Estimates, from a fitted model

# ML-estimated atomic volume Ω [Å³]; ML-estimated thermal conductivity [W m⁻¹ K⁻¹]; ML-estimated highest optical mode frequency [cm⁻¹]
Nd2Si5V3 is 16.9, 5.2, 433
lanthanum tin sulfide (La6SnS10) is 24, 0.95, 329
SbH5RbOF4 is 13.1, 0.78, 2298
Sr3ZrHf2O9 is 13.7, 3.73, 817
silver gallium tin selenide (AgGaSnSe4) (I-4) is 26, 0.84, 254
Ca3I3N is 30, 1.38, 428
yttrium platinum sulfide (Y2Pt2S7) is 20, 6.8, 380
MgH8C4O2F2 is 9.0, 2.42, 3100